# Neural-network predictions for real and hypothetical materials (not first-principles results)

Calculations on Zn4SiH4O6 in I41 with ML-DFT-HSE06 yield an ε_s of 5.63.
Calculations on an InAl2As3(1 1 1) slab in I-4m2 with ML-r2SCAN+rVV10 yield an ionization potential of 5.44 eV.
With ML-r2SCAN with hybrid band edges, we obtain for an a-Si0.9Y0.1O1.95/GaSb gate stack (remark: a learned potential made the glass; this method failed a lab check) a conduction band offset (Si0.9Y0.1O1.95 relative to GaSb) of 3.72 eV.
Calculations on RbLiTeO4 in I-4 with ML-DFT-r2SCAN yield a direction-averaged phonon thermal conductivity of the isotopically pure crystal at 300 K from the Boltzmann transport equation with r2SCAN of 1.23 W m⁻¹ K⁻¹.
Calculations on a-Ge18Te57Se25 (at.%) with ML-r2SCAN+rVV10 (remark: a learned potential made the glass) yield a ΔE_f of 0.00 eV per atom.
Calculations on Ti5H4 in Aem2 with ML-DFT-r2SCAN yield an estimated energy gap of 0.00 eV.
Calculations on TlMn2TaO6 in P21/c with ML-DFT-r2SCAN yield an effective mass of electrons of 0.56 m0.
With ML-DFT-r2SCAN, we obtain for the (010) surface of RbOF3 in Cmcm an ionization potential of 6.85 eV.
Calculations on TlGd7Mo12O48 in Cm with ML-DFT-HSE06 yield an optical dielectric constant of 3.26.
With ML-DFT-r2SCAN, we obtain for PtIn8 in I4/mmm a B_0 of 53 GPa.
Calculations on amorphous Ag64S27Se9 with ML-r2SCAN with HSE06's shift (remark: a learned potential made the glass; this method failed a lab check) yield an estimated Tauc gap of 1.29 eV.
With ML-r2SCAN+rVV10, quasi-harmonic to first order, we obtain for Ba2LiY6Al3Pd3 in Pmm2 a mean linear thermal expansion coefficient at 300 K from r2SCAN of 12.5 ×10⁻⁶ K⁻¹.
Calculations on Ca2CeMn3Co3Pd in P4/mbm with ML-DFT-r2SCAN yield a B_0 of 70 GPa.
With ML-DFT-r2SCAN, we obtain for the (1 0 0) facet of LaMnO3 (lanthanum manganese oxide) in Pnma a workfunction of 4.18 eV.
With ML-DFT-r2SCAN, we obtain for a-(BaO)0.7(TiO2)0.3 (remark: a learned potential made the glass) a static dielectric constant ε_0 of 15.9.
Calculations on a C2H10F10N2Ce2(1 1 0) slab in C2/c (from the bulk band edges) with ML-r2SCAN+rVV10 yield an ionization potential of 8.46 eV.
Calculations on SrUNbO6 in P-31c with ML-DFT-HSE06 yield an estimated energy gap of 3.49 eV.
Calculations on Sr2CeGeS5 in Cmc21 with ML-DFT-HSE06 yield an estimated energy gap of 0.07 eV.
With ML-DFT-PBEsol, we obtain for the (107) surface of Ca3Re2 in I4/mmm an E_surf of 0.61 J/m^2.
Calculations on baryte-type BaSO4(001) with a Ni(111) overlayer with ML-r2SCAN+rVV10 (remark: this method failed a lab check) yield a W_sep of 0.56 J/m^2.
With ML-r2SCAN+rVV10 with HSE06 band edges, we obtain for an Y4C5(110) (Pbam)/BaS(100) (Fm-3m) Schottky contact (remark: this method failed a lab check) a Schottky barrier to the conduction band of 0.37 eV.
With ML-HSE06 on a learned potential's paths, we obtain for S hopping between interstitial positions in ZnGaSbS in R3m (path: the easiest) a migration barrier of 0.61 eV.
With ML-r2SCAN+rVV10, we obtain for a MgZrAs2Se6(0001) slab in P-31m (from the bulk band edges) an ionization potential of 5.76 eV.
With ML-r2SCAN+rVV10 with HSE06 band edges, we obtain for monolayer h-BN on TiSe2 (remark: this method failed a lab check) a Schottky barrier to the conduction band of 3.99 eV.